About these data: all values are estimated by a machine-learned model of the named method and are neither calculated nor measured. Some random noise has been added.

Q: What is the surrogate HSE06 binding energy Eb for neutral pair from neutral constituents (energy cost of separating the pair) for a complex of a magnesium dopant on a germanium site and a vanadium dopant on a germanium site in zincblende Si0.5Ge0.5 (chemically ordered alloy)? A: 1.3 eV.
The table lists the surrogate r²SCAN interfacial segregation energy for interstitial copper in the interfacial region of Cu/Si(111) (remark: an idealized interface) as about -1.1 eV.
Surrogate HSE06 puts the incremental binding energy (separate cluster and interstitial minus the combined complex, all neutral) for tungsten at an interstitial site attached to the As3V cluster in diamond-cubic germanium at 2.31 eV.
Here the binding energy of the added interstitial for the defect in diamond cubic Si made by adding chlorine at an interstitial site to the vacancy-centred B3V cluster (remark: all defects neutral) is given by surrogate HSE06 as 5.60 eV.
The binding energy of the complex (neutral pair from neutral constituents, positive if bound) for a vanadium interstitial neighboring a molybdenum atom occupying a zinc lattice site in zinc-blende ZnS (F-43m), according to surrogate HSE06, is about 2.8 eV.
In the surrogate r²SCAN description of an overlayer of Fe(110) on B-terminated aluminium diboride-structured TiB2(0001) with 9.5 fluorine atoms per square nanometre at the buried interface (remark: not checked against measurements), the relaxed work of separation (cost per unit area of detaching the film, with the impurity on the more favourable face) is 1.7 J/m^2.
Turning to PdSn3 on Si(001) with the tellurium-on-Si substitution at the interface (remark: an idealized interface), the surrogate r²SCAN interfacial dopant segregation energy amounts to -2.3 eV.
The surrogate r²SCAN dopant segregation energy for the F_i defect at an interface site in the a-HfO1.22N0.52/SiGe(001) stack (remark: an idealized interface; a learned potential made the glass) is -2.5 eV.
The surrogate HSE06 E_bind for neutral pair from neutral constituents (> 0 is attractive) for the P-As pair (PO–AsO) in hafnium oxide (No. 29) is 1.0 eV.
The entry for W(110) on B-terminated CuAl2-structured Mo2B(001) with 13.1 manganese atoms per square nanometre between them (remark: not checked against measurements) records the surrogate r²SCAN relaxed film-substrate work of separation as 5.49 J/m^2.
If you need the work of separation for Sn(100) deposited over a sheet density of 9.9e14 fluorine atoms per cm² on rock salt-structured BaO(001) (remark: not checked against measurements), surrogate r²SCAN gives 1.0 J/m^2.
According to surrogate r²SCAN, the dopant segregation energy (best interface site relative to the semiconductor interior, negative if the interface is preferred) for gallium on the Si sublattice located at the Si(110)/HfZn2 (relaxed from COD 7221109) boundary (remark: an idealized interface) equals -1.39 eV.
If you need the pair binding energy for neutral defects (positive if bound) for a V_O-Br_O pair in tetragonal SnO, surrogate HSE06 gives 0.83 eV.
Entry for Ru on C's site next to interstitial Cu in C (Fd-3m): surrogate HSE06 binding energy of the complex (neutral pair from neutral constituents, isolated defects minus complex) = 4.08 eV.
